Surrogate-model predictions

crystal, method, remark, result
cubic HfB12 (100)/anti-PbCl2-type Cs2S (100) junction, ML-r2SCAN+rVV10, this method failed a lab check: work of separation, separation work 0.61 J/m²
cubic MgAg (111)/rhombohedral MoS2 (0001) junction, ML-r2SCAN+rVV10, this method failed a lab check: work of separation, separation work 0.88 J/m²
cubic TiC (100)/cubic BAs (100) junction, ML-r2SCAN+rVV10, this method failed a lab check: work of separation, separation work 1.91 J/m²
Pm-3m CuAu3(111) on P63/m Nb3S4(10-10), ML-r2SCAN+rVV10, -, separation work 1.63 J/m²
Cmcm Pd3Te2(010) on Fm-3m Co2FeAl(100), ML-r2SCAN+rVV10, -, separation work 3.42 J/m²
Mo(110) on Si-ended Ti3SiC2(0001) (312 MAX structure), ML-r2SCAN+rVV10, "this method has passed no lab check, and failed one on pairs that react", ideal work of separation (W_sep) 4.69 J/m²
cubic TbHg (100)/palmierite-type Sr3V2O8 (01-12) junction, ML-r2SCAN+rVV10, this method failed a lab check: work of separation, separation work 1.46 J/m²
δ-NbN (100)/tetragonal Cs2HgO2 (110) junction, ML-r2SCAN+rVV10, this method failed a lab check: work of separation, separation work 1.19 J/m²
I-4 Ni3P(101) on I4/mcm CuAl2(110), ML-r2SCAN+rVV10, -, separation work 3.42 J/m²
Ni(001) on Ta-ended Ta2AlC(0001) (211 MAX structure), ML-r2SCAN+rVV10, "this method has passed no lab check, and failed one on pairs that react", ideal work of separation (W_sep) 5.42 J/m²
I41md TaAs(001) on Fm-3m Cu(110), ML-r2SCAN+rVV10, -, separation work 3.91 J/m²
cubic CrN (100)/cubic CdS (110) junction, ML-r2SCAN+rVV10, -, separation work 0.66 J/m²
fcc Rh (100)/tetragonal AgAuF4 (100) junction, ML-r2SCAN+rVV10, this method failed a lab check: work of separation, separation work 2.28 J/m²
cubic Ar (100)/rhombohedral LaAlO3 (10-14) junction, ML-r2SCAN+rVV10, -, separation work 0.19 J/m²
rock-salt NaI (100)/cubic Li3Sb (100) junction, ML-r2SCAN+rVV10, -, separation work 0.56 J/m²
monoclinic MoO2 (100)/α-Pa (101) junction, ML-r2SCAN+rVV10, -, separation work 4.19 J/m²
TiN(001) on MgB2(10−11) (aluminium diboride structure), ML-r2SCAN+rVV10, "this method has passed no lab check, and failed one on pairs that react", ideal work of separation (W_sep) 1.98 J/m²
tetragonal Hf2Ge (101)/hexagonal ZnO (10-10) junction, ML-r2SCAN+rVV10, this method failed a lab check: work of separation, separation work 2.29 J/m²
fluorite CaF2 (110)/antiperovskite Sr3BiN (110) junction, ML-r2SCAN+rVV10, -, separation work 0.75 J/m²
R-3m PdCoO2(01-12) on Fm-3m Ni(110), ML-r2SCAN+rVV10, -, separation work 2.69 J/m²
C15 LuIr2 (100)/monoclinic ZrSe3 (001) junction, ML-r2SCAN+rVV10, this method failed a lab check: work of separation, separation work 1.7 J/m²
half-Heusler VFeSb (100)/tetragonal SnO (001) junction, ML-r2SCAN+rVV10, -, separation work 1.15 J/m²
cubic Mo3Ge (100)/tetragonal ZrH2 (112) junction, ML-r2SCAN+rVV10, -, separation work 3.83 J/m²
CrB-type NiB (010)/cubic PbTiO3 (100) junction, ML-r2SCAN+rVV10, this method failed a lab check: work of separation, separation work 1.08 J/m²